Estimated by a model fitted to DFT

Nb3Au(111)/CuMnAs(100) interface by estimated r2SCAN+rVV10 => separation work 3.25 J m-2
Fm-3m TaC(100) on P3121 IrGe4(10-11) by estimated r2SCAN+rVV10 => separation work 1.87 J m-2